Machine-learning estimates, not calculations

crystal	space group	case	functional	remark	result
Hf0.5Zr0.5O2 in hafnia's polar orthorhombic form, with Hf and Zr in alternate (001) planes	-	nearest-neighbor pair of a vacant O site and Sb at a Hf site	ML-estimated HSE06	-	binding energy when E_F lies at the conduction band's bottom 0.32 eV
monoclinic HfO2	-	selenium replacing an oxygen atom paired with a tin atom occupying a hafnium site	ML-HSE06	shallow levels aren't counted	ε(+4/+2) above the valence band maximum 1.21 eV
ZB InP	-	arsenic atom occupying an indium site next to a B_In substitution	ML-estimated HSE06	-	binding energy when E_F lies at the valence band's top 0.03 eV
α-Al2O3	R-3c	complex of the Al vacancy and a vacancy on the Al site	ML-HSE06	-	complex binding energy, v_Al(+1) + v_Al(+2) → v_Al–v_Al(+3) 0.38 eV
WS2	P63/mmc	Pd(i) [+2], bulk 2H	surrogate r2SCAN	-	hopping barrier for long-range diffusion 1 eV
rhombohedral LaAlO3	R-3c	K-on-Al substitution and Y occupying one La site on neighbouring sites	ML-HSE06	shallow levels aren't counted	ε(+1/0) referenced to the valence band edge 0.54 eV
Ge-I	-	interstitial Cl next to interstitial Mn	ML-predicted HSE06	-	binding energy with pair and constituents neutral 1.02 eV
ZnS	-	interstitial F atoms with charge -1, zinc-blende	ML-estimated HSE06	-	migration barrier 1.09 eV
tetragonal SrTiO3	-	complex of S occupying one O site and the N-on-O substitution at nearest-neighbour separation	ML-predicted HSE06	shallow levels aren't counted	transition level above valence band (+6/+5) 1.18 eV
α-quartz SiO2	-	interstitial N as a nearest neighbour of substitutional Ag on the Si site	ML-HSE06	-	binding energy when E_F lies at mid-gap 2.9 eV
2H-MoS2	-	Nb_Mo-C_i pair	ML-HSE06	shallow levels aren't counted	transition level above valence band (+1/0) 0.88 eV
cassiterite (SnO2)	-	boron substituting for tin beside an arsenic atom occupying an oxygen site	ML-HSE06	-	binding energy (attraction positive) for As_O(+1) + B_Sn(-1) → As_O–B_Sn(0) 2.28 eV
β-Si3N4	-	Ag_Si-Se_N pair	ML-HSE06	-	complex binding energy for total charge -1 2.15 eV
diamond cubic Si	-	nearest-neighbour configuration of an extra F atom between lattice sites and an interstitial Si atom	ML-estimated HSE06	-	binding energy for all-neutral constituents 2.1 eV
4H-SiC	-	S at a site normally held by C and the Sb-on-C substitution on neighbouring sites	ML-estimated HSE06	shallow levels aren't counted	+3/+2 level relative to the VBM 2.14 eV
monoclinic ZrO2	P21/c	first-neighbour pair formed by Sb on the Zr sublattice and F at an interstitial site	surrogate HSE06	shallow levels aren't counted	0/-2 transition level relative to the CBM (downward) 1.53 eV
hexagonal La2O3	-	Al on La's site next to S on O's site	ML-HSE06	shallow levels aren't counted	transition level above valence band (+2/0) 2.12 eV
wurtzite ZnO	P63mc	Na at a site normally held by Zn and substitutional Te on the O site side by side	ML-predicted HSE06	-	binding energy (positive if they attract) (Na_Zn(-1) + Te_O(0) → Na_Zn–Te_O(-1)) 0.11 eV
β-Ga2O3	-	interstitial Mn beside Fe at a Ga site	ML-HSE06	-	pair binding energy (Fe_Ga(0) + Mn_i(+3) → Fe_Ga–Mn_i(+3)) 0.02 eV
cubic Y2O3	Ia-3	Ge atom occupying an Y site paired with interstitial Na	surrogate HSE06	-	binding energy (positive if they attract) (between neutral defects) 3.08 eV
bixbyite Sc2O3	-	1NN complex of the C_O substitutional defect with an empty Sc lattice site	ML-HSE06	-	binding energy of the pair in charge state -5 -1.62 eV
HfSiO4	I41/amd	nearest-neighbor pair of Ta on the Hf site and substitutional Mg on the Si sublattice	estimated HSE06	shallow levels aren't counted	transition level for -3/-5 relative to the VBM 7.21 eV
wurtzite AlN	P63mc	complex of iron at an aluminum site and a hydrogen atom at an interstitial site	estimated HSE06	-	binding energy in the neutral charge state 2.35 eV
wurtzite GaN	-	F at an interstitial site and an extra N atom between lattice sites side by side	ML-estimated HSE06	-	pair binding energy for a Fermi level at the conduction band's bottom 0.16 eV
InGaZnO4	P2/m	substitutional Na on the Ga site adjacent to Si substituting for O, an ordered alloy	ML-HSE06	shallow levels aren't counted	energy of the +4/+2 transition above the valence band top 1.4 eV
rock-salt MgO	-	C on O's site next to Y on Mg's site	ML-estimated HSE06	-	pair binding energy at total charge 0 0.93 eV
BeO	-	Ga(Be) diffusing via V(Be) carrying total charge -1, wurtzite	ML-estimated r2SCAN	-	migration barrier 1.99 eV
SiGe, ordered as zinc blende (the real alloy is random)	-	Cr_i interstitial beside a Sb atom occupying a Si site	ML-estimated HSE06	-	binding energy (positive if they attract) (between neutral defects) 0.22 eV
C	Fd-3m	Au_C-Be_C pair	ML-HSE06	-	complex binding energy with E_F at the valence band's top 5.55 eV
fluorite CaF2	-	tin atom occupying a calcium site beside a C_Ca substitution	ML-predicted HSE06	-	binding energy when E_F lies at mid-gap 0.77 eV
Cu2O	-	+4 state of interstitial Mo, cuprite	estimated r2SCAN	-	activation energy for migration 1.25 eV
orthorhombic YF3	-	interstitially diffusing Pd in charge state +2	ML-predicted HSE06	-	migration barrier 1.84 eV